Estimates for ideal, clean interfaces

Pmn2_1 Ag3PS4 (100) on top of P3_121 BiPO4 (10-10); ML-predicted r2SCAN+rVV10; work of interfacial separation: 0.33 J m⁻²
Pnma LaScO3 (100) on top of Fddd Ag2SO4 (011); ML-predicted r2SCAN+rVV10; work of interfacial separation: 1.42 J m⁻²
Pm-3m Ti3AlC(110) on F-43m TiPtSn(110); ML-predicted r2SCAN+rVV10 (remark: this method failed a lab check: work of separation); work of interfacial separation: 3.86 J m⁻²
P6_3/mmc Co (0001) on top of Fd-3m LuIr2 (111); ML-predicted r2SCAN+rVV10; work of interfacial separation: 3.84 J m⁻²
Im-3m Fe (100) on top of I-4 ZnGa2S4 (100); ML-predicted r2SCAN+rVV10 (remark: this method failed a lab check: work of separation); work of interfacial separation: 1.39 J m⁻²
Pm-3m MgPd (100) on top of P2_13 CoSi (111); ML-predicted r2SCAN+rVV10; work of interfacial separation: 3.37 J m⁻²
Zr (0001) on VSi-terminated A15-type V3Si (001); ML-predicted r2SCAN+rVV10 (remark: this method has passed no lab check, and failed one on pairs that react); work of separation (WoS): 4.23 J m⁻²
W (110) on rock salt-type ZrN (110); ML-predicted r2SCAN+rVV10 (remark: this method has passed no lab check, and failed one on pairs that react); work of separation (WoS): 4.1 J m⁻²
Pm-3m SrMg (100) on top of R-3m KNdTe2 (10-14); ML-predicted r2SCAN+rVV10 (remark: this method failed a lab check: work of separation); work of interfacial separation: 0.69 J m⁻²
R-3m PdCoO2 (01-12) on top of P6_3mc InN (11-20); ML-predicted r2SCAN+rVV10 (remark: this method failed a lab check: work of separation); work of interfacial separation: 1.73 J m⁻²
Cmcm ZrTe5 (010) on top of Fdd2 Y3Ge5 (010); ML-predicted r2SCAN+rVV10; work of interfacial separation: 0.72 J m⁻²
P63/mcm Zr5Al3C(10-11) on Cmcm FeAl6(001); ML-predicted r2SCAN+rVV10; work of interfacial separation: 3.37 J m⁻²
Pnnm CuSe2 (010) on top of C2/c Nb2O5 (100); ML-predicted r2SCAN+rVV10 (remark: this method failed a lab check: work of separation); work of interfacial separation: 0.43 J m⁻²
I4_1md NbP (001) on top of Fm-3m HoS (100); ML-predicted r2SCAN+rVV10; work of interfacial separation: 2.23 J m⁻²
Pnma Cr3C2 (001) on top of Fd-3m LaRu2 (110); ML-predicted r2SCAN+rVV10; work of interfacial separation: 4.32 J m⁻²
Fm-3m CsF (100) on top of P4/nmm PrOCl (001); ML-predicted r2SCAN+rVV10; work of interfacial separation: 0.31 J m⁻²